Estimates for ideal, clean interfaces

surrogate r2SCAN+rVV10 gives Pm-3m Ti3InN(111) on P63mc InN(0001)A (remark: this method failed a lab check: work of separation) a separation work of 3.81 J/m2. surrogate r2SCAN+rVV10 gives the graphite-structured C(0001)/In(101) interface (remark: this method failed its lab check) an ideal work of separation (W_sep) of 0.25 J/m2. surrogate r2SCAN+rVV10 gives Bi2Al4O9(010) on SrN2O6(110) a separation work of 0.3 J/m2. surrogate r2SCAN+rVV10 gives TmIn3(110) on KMgF3(110) (remark: this method failed a lab check: work of separation) a separation work of 0.89 J/m2. surrogate r2SCAN+rVV10 predicts that the SrVO3(110)/Pt3Sn(111) interface (remark: this method has passed no lab check, and failed one on pairs that react) has an ideal work of separation (W_sep) of 0.9 J/m2. surrogate r2SCAN+rVV10 predicts that ZnCl2(100) on BeSe(111)A has a separation work of 1.32 J/m2. surrogate r2SCAN+rVV10 gives Pd(100) on Cu(111) a separation work of 3.62 J/m2. surrogate r2SCAN+rVV10 predicts that R-3m Sb(0001) on I4/mmm Ba4As2O(110) (remark: this method failed a lab check: work of separation) has a separation work of 0.38 J/m2. surrogate r2SCAN+rVV10 gives Sr3P4(100) on SrBiO3(010) a separation work of 2.19 J/m2. surrogate r2SCAN+rVV10 gives Fm-3m PtSn2(111) on P42/mnm RuO2(101) a separation work of 1.27 J/m2. surrogate r2SCAN+rVV10 gives Ru5Si3(110) on VB(001) a separation work of 5.61 J/m2. surrogate r2SCAN+rVV10 predicts that MnGa(001) on CaZrO3(001) (remark: this method failed a lab check: work of separation) has a separation work of 1.69 J/m2. surrogate r2SCAN+rVV10 predicts that Ti5Si3(10-11) on CoB(210) has a separation work of 4.11 J/m2. surrogate r2SCAN+rVV10 predicts that the MoSi-terminated Mo3Si(001)/Rh(111) interface (remark: this method has passed no lab check, and failed one on pairs that react) has an ideal work of separation (W_sep) of 4.86 J/m2. surrogate r2SCAN+rVV10 gives P-3m1 PtSe2(0001) on P-3m1 SrMg2N2(0001) (remark: this method failed a lab check: work of separation) a separation work of 0.81 J/m2. surrogate r2SCAN+rVV10 gives InGaO3(10-10) on cubic SrZrO3(100) a separation work of 1.4 J/m2.